Surrogate-model predictions

ML-estimated r2SCAN+rVV10 predicts that bcc V(110) on a cubic ZnFe2O4(110) substrate (remark: this method failed a lab check: work of separation) has a work of separation of 3.71 J/m^2.
ML-estimated r2SCAN+rVV10 gives C2/m NbSb2(20-1) on Pnma IrGe(011) a work of separation of 1.72 J/m^2.
ML-estimated r2SCAN+rVV10 gives tetragonal Ti5Te4(100) on a body-centered tetragonal In(101) substrate a work of separation of 0.51 J/m^2.
ML-estimated r2SCAN+rVV10 predicts that an In(101) coating on Ni2B(101) (remark: this method has passed no lab check, and failed one on pairs that react) has a work of separation of 2.67 J/m^2.
ML-estimated r2SCAN+rVV10 gives cubic ZrRu(110) on a TaN(11-20) [P-6m2] substrate a work of separation of 3.87 J/m^2.
ML-estimated r2SCAN+rVV10 gives monoclinic Ni3Sn4(001) on an orthorhombic BaPd(010) substrate a work of separation of 1.24 J/m^2.
ML-estimated r2SCAN+rVV10 gives monoclinic MoO2(100) on a trigonal AlPO4(10-10) substrate (remark: this method failed a lab check: work of separation) a work of separation of 1.56 J/m^2.
ML-estimated r2SCAN+rVV10 gives Pnma Sb2Se3(100) on P4/nmm CaHI(001) a work of separation of 0.17 J/m^2.
ML-estimated r2SCAN+rVV10 gives cubic Ir(100) on a tetragonal YB4(100) substrate a work of separation of 3.85 J/m^2.
ML-estimated r2SCAN+rVV10 gives WC-type ZrTe(10-10) on a bcc Nb(110) substrate a work of separation of 2.2 J/m^2.
ML-estimated r2SCAN+rVV10 predicts that AlB2-type YSi2(10-10) on a hexagonal CrSb(10-10) substrate has a work of separation of 1.5 J/m^2.
ML-estimated r2SCAN+rVV10 gives fcc Pt(111) on a NaCl-type NaH(100) substrate (remark: this method failed a lab check: work of separation) a work of separation of 1.78 J/m^2.
ML-estimated r2SCAN+rVV10 predicts that fcc Cu(110) on a cubic TiW(111) [bcc (111)] substrate has a work of separation of 3.86 J/m^2.
ML-estimated r2SCAN+rVV10 predicts that fcc Co(110) on a rhombohedral GaF3(01-12) substrate (remark: this method failed a lab check: work of separation) has a work of separation of 0.84 J/m^2.
ML-estimated r2SCAN+rVV10 predicts that hexagonal TiB2(10-11) on a cubic BaNbO3(110) substrate has a work of separation of 1.93 J/m^2.
ML-estimated r2SCAN+rVV10 predicts that R-3m B6P(10-11) on Pa-3 PtAs2(110) has a work of separation of 3.7 J/m^2.
ML-estimated r2SCAN+rVV10 predicts that tetragonal Nb5Si3(110) on a tetragonal Ti3Ge(110) substrate has a work of separation of 4.17 J/m^2.
ML-estimated r2SCAN+rVV10 predicts that tetragonal AlInP2(100) [zincblende (110)] on an orthorhombic antiperovskite Sr3SiO(100) substrate has a work of separation of 1.03 J/m^2.
ML-estimated r2SCAN+rVV10 gives hexagonal LiPd(10-11) on a hexagonal Pd2Si(11-21) substrate a work of separation of 2.86 J/m^2.
ML-estimated r2SCAN+rVV10 predicts that D03 Fe3Al(100) on a tetragonal Bi2O2Se(103) substrate (remark: this method failed a lab check: work of separation) has a work of separation of 2.05 J/m^2.
ML-estimated r2SCAN+rVV10 gives tetragonal Hf3Te2(001) on a rhombohedral BaTiF6(10-10) substrate (remark: this method failed a lab check: work of separation) a work of separation of 0.22 J/m^2.
ML-estimated r2SCAN+rVV10 predicts that P21/c Ag2SiS3(001) on F-43m YNiBi(100) has a work of separation of 1.64 J/m^2.
ML-estimated r2SCAN+rVV10 gives P4/nmm WO3(001) on Fm-3m LiH(100) a work of separation of 0.66 J/m^2.
ML-estimated r2SCAN+rVV10 gives B2 VTc(111) on a tetragonal ZrSiSe(001) substrate a work of separation of 2.05 J/m^2.